Estimates, from a fitted model

For each compound: ML-estimated Debye temperature [K]; ML-estimated thermal conductivity [W/(m K)]; ML-estimated bulk modulus K [GPa]
tetragonal EuCu2Si1.64Al0.36 (I4/mmm, no. 139) 314, 25.6, 90
NdCo4TeN4 386, 8.2, 130
BrV6Ge6 461, 2.95, 130
Nb0.75Ta0.25 257, 44.1, 170
TiMnGa 401, 8.3, 120
Ag2B5ClO14Sc 385, 2.09, 58
LaAg0.5Au0.5Sb2 236, 19.4, 73
EuMgPt 196, 17.3, 62
B11Mg2Nb9 718, 46.1, 230
SrGeBa 188, 0.79, 29
RbCo3NiF12 324, 2.27, 43
Hf6P7Ga16 313, 14.8, 100
PrB2Ge2 402, 27.0, 120
NiSbS3 250, 2.02, 41
CaAl2Rh2 332, 37.7, 110
OsMg3 325, 17.3, 79
Ce(NPd)2 340, 6.7, 160
SrPtSn3 199, 23.3, 70
P4/mmm Ni0.37Mg1.63 373, 59, 50
Mo1.54Pt0.46 355, 16.4, 290
La3Pd 145, 2.09, 38
La2Ir2O7 391, 3.16, 180
Pnma Ti2NiAs5 386, 6.0, 120
Ce26Ru8Sn9 163, 0.92, 49